Machine-learning estimates, not calculations

ML-HSE06 run on monoclinic HfO2, Ca on Hf's site next to interstitial N finished: binding energy of the neutral pair = 3.77 eV
estimated HSE06 run on 4H-SiC (space group P63mc), K_i defect paired with one H atom in an interstitial position at nearest-neighbour distance finished: binding energy (attraction positive) for H_i(-1) + K_i(+1) → H_i–K_i(0) = 0.89 eV